Surrogate-model predictions

CdTe, Ti_int [+3], zinc-blende
functional: ML-HSE06
hopping barrier for long-range diffusion: 1.08 eV

ZnTe in F-43m, C migration by the vacancy mechanism, zinc-blende, on Te's site, paired with a vacancy of Te, charge +2
functional: ML-predicted r2SCAN
energy barrier for diffusion (excluding formation): 1.64 eV

ZnSe, Se-site P with an adjacent Se vacancy in charge state +1, zinc-blende
functional: ML-predicted r2SCAN
activation energy for migration: 1.67 eV

orthorhombic YF3, Pt_int^+1
functional: surrogate HSE06
migration enthalpy: 1.44 eV

InGaAs2, +1 state of Hf on interstitial sites, ordered zinc-blende
functional: ML-predicted r2SCAN
hopping barrier for long-range diffusion: 1.24 eV

zinc-blende InP, C on In moving with a neighbouring V_In in charge state -2
functional: ML-predicted HSE06
energy barrier for diffusion (excluding formation): 3.41 eV

SrTiO3 in I4/mcm, F interstitial [-1], tetragonal
functional: estimated HSE06
migration barrier: 0.94 eV

Mo, vacancy-mediated Se_Mo (V_Mo partner), bcc
functional: estimated r2SCAN
rate-limiting migration barrier: 1.65 eV

La2O3 in P-3m1, P(La) diffusing via V(La) [-1], hexagonal
functional: ML-estimated r2SCAN
activation energy for migration: 2.48 eV

Ge in Fd-3m, migration of interstitial Mn, diamond-cubic, charge +2
functional: ML-predicted HSE06
energy barrier for diffusion (excluding formation): 0.54 eV

HfO2, vacancy-assisted B on Hf sites (with V_Hf) [-5], polar orthorhombic
functional: ML-estimated r2SCAN
rate-limiting migration barrier: 1.94 eV

LaAlO3 in R-3c, H migration by the interstitial mechanism, rhombohedral, charge +1
functional: ML-estimated HSE06
hopping barrier for long-range diffusion: 0.5 eV

In2O3 in Ia-3, Br on O moving with a neighbouring V_O carrying total charge +3, bixbyite
functional: ML-r2SCAN
migration energy: 2.1 eV

CaF2 in Fm-3m, Ba interstitial, q = +2, fluorite-type
functional: surrogate r2SCAN
migration barrier: 2.28 eV

wurtzite GaN, vacancy-mediated Re_Ga (V_Ga partner) [-1]
functional: ML-r2SCAN
rate-limiting migration barrier: 2.93 eV

Al2O3 in R-3c, Bi migration by the interstitial mechanism, corundum, charge +3
functional: surrogate HSE06
migration barrier: 2.77 eV

SiC, As_C + V_C complex in the 0 charge state, 4H
functional: estimated r2SCAN
energy barrier for diffusion (excluding formation): 4.63 eV

β-Ga2O3, Lu_Ga with a neighbouring V_Ga, q = -3
functional: ML-estimated HSE06
hopping barrier for long-range diffusion: 2.13 eV

ZrSiO4, interstitial Pt [0], zircon-type
functional: estimated HSE06
migration enthalpy: 0.59 eV

Si, Sr_Si-V_Si pair in the +2 charge state, diamond-cubic
functional: surrogate r2SCAN
migration barrier: 2.33 eV

AlAs in F-43m, interstitial Sn diffusion, zinc-blende, charge +2
functional: ML-HSE06
rate-limiting migration barrier: 1.51 eV

GeO2 in P42/mnm, mobile interstitial Mn in charge state 0, rutile
functional: estimated r2SCAN
migration enthalpy: 0.45 eV

NiSi2, Ru_Si–V_Si complex, fluorite-type
functional: ML-estimated r2SCAN
kinetic barrier to long-range diffusion: 2.05 eV

Y2O3, +3 state of Ti(i), bixbyite
functional: estimated HSE06
rate-limiting migration barrier: 1.96 eV